Ir2MnRh9 [P4/mmm] | ML-DFT-r2SCAN | hydrostatic bulk modulus: 277 GPa
Hg2Cd3SeS4 [Imm2], at 300 K | ML-DFT-r2SCAN | median free path (heat carriers): 4 nm